Estimated by a model fitted to DFT

TiAlN2(110) [rock salt (100)]/ZrTe2(0001) stack
functional: ML-r2SCAN+rVV10
work of separation: 0.78 J/m²

SrAg5(0001)/YSe(100) stack
functional: ML-r2SCAN+rVV10
work of separation: 1.11 J/m²

CaAg(001)/SnO2(100) stack
functional: ML-r2SCAN+rVV10
remark: this method failed a lab check: work of separation
work of separation: 2.17 J/m²

ZrGe(001)/PtAl(111) stack
functional: ML-r2SCAN+rVV10
work of separation: 3.34 J/m²

Pt2B(0001)/ZrS3(001) stack
functional: ML-r2SCAN+rVV10
remark: this method failed a lab check: work of separation
work of separation: 1.18 J/m²

Ti5Si4(001)/Mo3Si(110) stack
functional: ML-r2SCAN+rVV10
work of separation: 4.76 J/m²

ZrRu(110)/TmIn3(100) stack
functional: ML-r2SCAN+rVV10
work of separation: 2.93 J/m²

P4/nmm LaOF(100) on P-4m2 InGaP2(100) [zincblende (110)]
functional: ML-r2SCAN+rVV10
work of separation: 1.35 J/m²

Ti3AlC2(0001)/TaB2(0001) stack
functional: ML-r2SCAN+rVV10
work of separation: 7.22 J/m²

P42/nmc Nb4O5(201) on P63/mmc TaS2(0001)
functional: ML-r2SCAN+rVV10
work of separation: 1.69 J/m²

I41md TaAs(101) on Fm-3m PbS(110)
functional: ML-r2SCAN+rVV10
remark: this method failed a lab check: work of separation
work of separation: 1.04 J/m²

Fm-3m LaS(100) on C2 Ni5Ge3(100)
functional: ML-r2SCAN+rVV10
work of separation: 2.14 J/m²